## Mg2VO5 (Pnma)
ML-hybrid DFT (HSE06) results
electronic permittivity: 3.32

## BAsO4 (P2_1/c), B vacancy defect, Δμ at the growth limit of lowest defect ΔH_f
ML-r2SCAN with HSE06 band edges results
remark: further charges may be stable
formation energy with Fermi level in mid gap: 4.66 eV

## Ba6YGa3Cu4Au (P3)
ML-DFT (r2SCAN) results
phonon-limited resistivity at 300 K: 130 μΩ cm

## Sb solute in Au at 650 K
ML-DFT (r2SCAN) results
free energy of segregation to grain boundaries: -0.35 eV

## Na2TiO2S (Cmcm), neutral Na vacancy defect, in the sodium-rich limit
ML-DFT (r2SCAN) results
formation energy: 3.65 eV

## amorphous B57Hf24Zr19 oxide
ML-r2SCAN+rVV10 results
remark: a learned potential made the glass
density: 4.80 g/cm³

## La2ReO5 (I4/m)
ML-DFT (r2SCAN) results
mean electron effective mass: 3.2 m_e

## ZrZn2 on diamond(110)
ML-r2SCAN with HSE06 band edges results
remark: this method failed a lab check
electron barrier: 4.23 eV